# Approximate values from a learned model for real and hypothetical materials (not simulated directly)

ML-DFT (r2SCAN) gives Co4Fe2MnNb in I4/mmm a predicted band gap of 0.00 eV.
ML-DFT (r2SCAN) predicts that a V3Pd contact to 6H-SiC(000-1) has a γ_int of 1.43 J/m².